{"formula": "amorphous 23.5In2O3-30.9SiO2-29.6GeO2-16ZnO (mol%)", "xc": "ML-r²SCAN+rVV10", "remark": "a learned potential made the glass", "formation energy [eV/atom]": -2.06}
{"formula": "amorphous Hf42Y39Al19 oxide", "xc": "ML-r²SCAN+rVV10", "remark": "a learned potential made the glass", "formation energy [eV/atom]": -3.71}
{"formula": "amorphous Ge27Te68Se5", "xc": "ML-r²SCAN+rVV10", "remark": "a learned potential made the glass", "formation energy [eV/atom]": 0.05}
{"formula": "amorphous Ba39La32Si29 oxynitride with 75% N", "xc": "ML-r²SCAN+rVV10", "remark": "a learned potential made the glass", "formation energy [eV/atom]": -1.86}